# Estimates from a network trained on simulations

ML-r²SCAN run on a-TiAsSe (atomic ratio Ti:As:Se = 11:17:72) (remark: a learned potential made the glass) finished: static k value = 12.0
ML-r²SCAN run on BaSr2Ca6 [P4_2/mnm] finished: ΔHf = 0.03 eV/atom
ML-r2SCAN+rVV10 with HSE06 band edges run on hexagonal Pt2B(0001)/orthorhombic Mg2PN3(100) interface (remark: this method failed a lab check) finished: ΦBn = 3.57 eV
ML-r²SCAN run on a-Si19Al11.8Sc2.9Ti2.1O64.2 (remark: a learned potential made the glass) finished: predicted E_gap (incl. tail states) = 3.39 eV
ML-r²SCAN run on La2Pt2Zn15 [R-3m] finished: predicted band gap = 0.00 eV
ML-r2SCAN+rVV10 with HSE06 band edges run on cubic BaS(100) on tetragonal Bi2O2Se(112) finished: hole barrier from BaS into Bi2O2Se = -0.37 eV
ML-r2SCAN+rVV10 run on (100)-oriented Al2Ag7Te4 surface [Pmn2_1] finished: work function φ = 4.64 eV
ML-r2SCAN+rVV10 with HSE06 band edges run on single-layer Bi2Te3 contacted by AuAl2(111) (remark: this method failed a lab check) finished: ΦBn = -0.87 eV
ML-r²SCAN run on NpCo2 [Fd-3m] finished: bulk modulus = 132 GPa
ML-r²SCAN run on GePt2Ga2 [P212121], (001) surface finished: work function φ = 4.62 eV
ML-r2SCAN, quasi-harmonic to first order run on MgCrO3 [Pm-3m] finished: average linear CTE at 300 K (r2SCAN) = 11.0 ppm/°C
ML-r²SCAN run on a-Sn–Ta–Y–Al–O–N (15 at.% Sn, 11.1 at.% Ta, 4.9 at.% Y, 3.8 at.% Al, 54.1 at.% O and 11.1 at.% N) (remark: a learned potential made the glass) finished: formation energy per atom (ΔEf) = -2.30 eV/atom
ML-r²SCAN run on VRh3 deposited on CdSe(10-10) finished: specific interface energy γi = 1.03 J m-2
ML-r2SCAN+rVV10 run on (001)-oriented CaMgGeO4 surface [Pnma], from the bulk band edges finished: E_vac − E_VBM = 6.75 eV
ML-r2SCAN+rVV10 run on hexagonal CuS(0001) covered by cubic TbAs(100) (remark: this method failed a lab check) finished: interface separation energy = 1.27 J m-2
ML-r2SCAN+rVV10 run on SnGe2Bi4Au2S [P3_221] finished: predicted band gap = 0.00 eV
ML-r²SCAN run on Sr4CaSi2 [C2/c] finished: plasma frequency = 0.92 eV
ML-r²SCAN run on ScCu on AlGaN2(0001) finished: specific interface energy γi = -1.01 J m-2
ML-r2SCAN+rVV10 run on Cs2La2ZrS6 [C2/m] finished: hole effective mass = 1.41 m_0
ML-r²SCAN run on Sc5Cu2Al5 [C2/m] finished: plasma frequency = 2.86 eV
ML-r²SCAN run on TaTi5Al6Zn9Pd20 [I4mm] finished: ΔHf = -0.66 eV/atom
ML-r2SCAN+rVV10 run on single-layer BiOCl contacted by Tl(0001) finished: unrelaxed work of separation W_sep = 0.33 J m-2
ML-r²SCAN run on Cd3C3Se [P1] (remark: without LO-TO splitting) finished: highest-frequency Γ mode without LO–TO splitting = 1768 cm-1
ML-r2SCAN+rVV10 run on a-La16.2Hf14.4Ti5.4O64 (remark: a learned potential made the glass) finished: formation energy per atom (E_form) = -3.72 eV/atom